Machine-learning estimates for possibly hypothetical materials (not first-principles results):

1. amorphous Si42Zr32Al15Y11 oxide: ML-r2SCAN with HSE06's shift (remark: a learned potential made the glass; this method failed a lab check) predicted Tauc optical gap 5.68 eV
2. amorphous Mg52As48 oxynitride with 28% N: ML-r2SCAN with HSE06's shift (remark: a learned potential made the glass; this method failed a lab check) predicted Tauc optical gap 3.81 eV
3. amorphous Sb14Se48S38: ML-r2SCAN with HSE06's shift (remark: a learned potential made the glass; this method failed a lab check) predicted Tauc optical gap 1.48 eV
4. amorphous 78.6Nb2O5·21.4ZrO2: ML-r2SCAN with HSE06's shift (remark: a learned potential made the glass; this method failed a lab check) predicted Tauc optical gap 4.17 eV
5. amorphous 56.4Ta2O5·17.3Bi2O3·18.2GeO2·8.2La2O3: ML-r2SCAN with HSE06's shift (remark: a learned potential made the glass; this method failed a lab check) predicted Tauc optical gap 4.46 eV
6. amorphous 69.5Ta2O5·15.3TiO2·15.3BaO: ML-r2SCAN with HSE06's shift (remark: a learned potential made the glass; this method failed a lab check) predicted Tauc optical gap 4.55 eV
7. a-Al0.94Bi0.06O0.6N0.6: ML-r2SCAN with HSE06's shift (remark: a learned potential made the glass; this method failed a lab check) predicted Tauc optical gap 3.81 eV
8. amorphous 84La2O3·16B2O3: ML-r2SCAN with HSE06's shift (remark: a learned potential made the glass; this method failed a lab check) predicted Tauc optical gap 5.08 eV
9. a-Ta44Te49Se7: ML-r2SCAN with HSE06's shift (remark: a learned potential made the glass; this method failed a lab check) predicted Tauc optical gap 1.69 eV
10. amorphous Zr46La31Ta13Hf10 oxide: ML-r2SCAN with HSE06's shift (remark: a learned potential made the glass; this method failed a lab check) predicted Tauc optical gap 5.11 eV
11. a-Bi11Si9Te80: ML-r2SCAN with HSE06's shift (remark: a learned potential made the glass; this method failed a lab check) predicted Tauc optical gap 0.67 eV
12. a-Ga25Ge43Te32: ML-r2SCAN with HSE06's shift (remark: a learned potential made the glass; this method failed a lab check) predicted Tauc optical gap 0.64 eV
13. a-Ta0.59Si0.31La0.1O1.523N0.481: ML-r2SCAN with HSE06's shift (remark: a learned potential made the glass; this method failed a lab check) predicted Tauc optical gap 3.81 eV
14. a-In30Se43S27: ML-r2SCAN with HSE06's shift (remark: a learned potential made the glass; this method failed a lab check) predicted Tauc optical gap 1.49 eV
15. amorphous Ga11Se50Ge39: ML-r2SCAN with HSE06's shift (remark: a learned potential made the glass; this method failed a lab check) predicted Tauc optical gap 1.04 eV
16. a-Ga11Te9Se80: ML-r2SCAN with HSE06's shift (remark: a learned potential made the glass; this method failed a lab check) predicted Tauc optical gap 1.14 eV
17. a-Si0.62Zr0.38O1.15N0.567: ML-r2SCAN with HSE06's shift (remark: a learned potential made the glass; this method failed a lab check) predicted Tauc optical gap 3.92 eV
18. amorphous 48Nb2O5·37.4TiO2·14.6Ta2O5: ML-r2SCAN with HSE06's shift (remark: a learned potential made the glass; this method failed a lab check) predicted Tauc optical gap 4.15 eV
19. a-In10Sb20Te70: ML-r2SCAN with HSE06's shift (remark: a learned potential made the glass; this method failed a lab check) predicted Tauc optical gap 0.65 eV
20. amorphous P47Sn9Se22S22: ML-r2SCAN with HSE06's shift (remark: a learned potential made the glass; this method failed a lab check) predicted Tauc optical gap 1.44 eV
21. amorphous 59.3ZrO2·30.8HfO2·9.9La2O3: ML-r2SCAN with HSE06's shift (remark: a learned potential made the glass; this method failed a lab check) predicted Tauc optical gap 5.22 eV
22. amorphous 69SiO2·31ZrO2: ML-r2SCAN with HSE06's shift (remark: a learned potential made the glass; this method failed a lab check) predicted Tauc optical gap 5.86 eV
23. a-Sn13Ge31Se56: ML-r2SCAN with HSE06's shift (remark: a learned potential made the glass; this method failed a lab check) predicted Tauc optical gap 1.14 eV
24. amorphous Al72B19Hf9 oxynitride with 90% N: ML-r2SCAN with HSE06's shift (remark: a learned potential made the glass; this method failed a lab check) predicted Tauc optical gap 3.85 eV